Provenance: each value below was estimated by a machine-learned model emulating the named method, and none was calculated or measured. Some random noise has been added.

Density functional theory with ML-estimated r²SCAN+rVV10 puts the work of adhesion (energy per area to part the interface into relaxed surfaces, leaving the impurity where the energy is lower) for an overlayer of Al3Sc(111) on VSi-terminated V3Si(001) with F at a coverage of 0.90 ML at the buried interface (remark: this method has passed no lab check, and failed one on pairs that react) at 0.5 J/m^2.
With ML-estimated r²SCAN+rVV10, the work of separation (relaxed, with the impurity staying on whichever surface gives the lower energy) for a layer of W(110) on a substrate of B-terminated HfB2(0001) with 0.42 ML of S sandwiched between them (remark: this method has passed no lab check, and failed one on pairs that react) is 0.5 J/m^2.
In ML-estimated r²SCAN, the work of separation (relaxed separated slabs minus the joined interface, per unit area, with the impurity on its preferred side) associated with the Na(110)/Sn-terminated Zr2SnC(0001) junction incorporating O at an areal density of 5.6 nm^-2 (remark: not checked against measurements) is 0.9 J/m^2.
Q: What is the ML-estimated r²SCAN work of separation for Ta(110) in contact with Ta2O5(100) across an interface containing a sheet density of 1.0e15 F atoms per cm² (remark: not checked against measurements)? A: 0.47 J/m^2.
The ML-estimated r²SCAN result for the relaxed separation energy per unit area of Co(0001) on Ti-terminated PbTiO3(100) with a sheet density of 1.1e15 Mn atoms per cm² trapped beneath the film (remark: not checked against measurements) is 2.2 J/m^2.
